To the reader: each result here is what a machine-learned model estimates the named functional would give, not a calculation or measurement. Some random noise has been added.

The ML-predicted HSE number for the binding energy (positive if they attract) (between neutral defects) of a Ta–vacancy defect pair (Ta_i–V_W) in tungstenite (WS2) (P63/mmc) is 6.9 eV.
Q: What is the ML-predicted r²SCAN work of separation (relaxed separated slabs minus the joined interface, per unit area, with the impurity on its preferred side) for a layer of calcium(111) on a substrate of bixbyite-type scandium oxide (110) with O at 5.1 atoms per nm² sandwiched between them (remark: not checked against measurements)? A: 1.36 J/m².
Checked the ML-predicted HSE binding energy (positive if they attract) (between neutral defects) for the Au-Cu pair (Au_i–Cu_i) in hexagonal La2O3 and got 4.27 eV.
This section concerns interstitial Ti adjacent to a N-site vacancy in zinc-blende boron nitride, whose association energy for neutral defects (> 0 is attractive) in ML-predicted HSE is 7.1 eV.
For the H interstitial at the silicon(100) face beneath a layer of amorphous scandium tantalate (remark: an idealized interface; a learned potential made the glass), ML-predicted r²SCAN gives the dopant segregation energy (best interface site relative to the semiconductor interior, negative if the interface is preferred) as about -1.0 eV.
Note that the ML-predicted HSE binding energy (positive if they attract) (between neutral defects) for Ge-site Ba paired with Ge-site P (Ba<sub>Ge</sub>–P<sub>Ge</sub>) in α-quartz germanium oxide (P3<sub>1</sub>21, trigonal) is about 4.7 eV.
